ML estimates for materials that may not exist:

crystal & space group & case & functional & surface energy [J/m2] \\
\hline
Ga4Fe14Si2Ir & Pm & (10-1) surface & ML-r2SCAN meta-GGA & 1.91 \\
ZrTa2 & Fd-3m & (331) surface & ML-r2SCAN meta-GGA & 2.29 \\